Surrogate-model predictions

{"formula": "polar orthorhombic hafnia", "sg": "#29", "case": "complex formed by a substitutional Ti impurity at the Hf site and interstitial Na", "xc": "estimated HSE06", "complex binding energy (positive = bound) for neutral pair from neutral constituents [eV]": 2.61}
{"formula": "diamond cubic silicon", "sg": "#227", "case": "complex formed by a lattice vacancy and interstitial N", "xc": "ML-estimated HSE06", "complex binding energy (positive = bound) for Fermi energy at mid-gap [eV]": 2.83}
{"formula": "corundum aluminum oxide", "case": "vacancy-mediated As diffusion on the O sublattice, q=+1", "xc": "ML-estimated r²SCAN", "migration barrier [eV]": 2.78}
{"formula": "4H-silicon carbide", "case": "complex formed by a substitutional B impurity at the Si site and a substitutional Mg impurity at the Si site", "xc": "ML-estimated HSE06", "complex binding energy (positive = bound) for (B_Si–Mg_Si)^• formed from B_Si^× + Mg_Si^• [eV]": 0.71}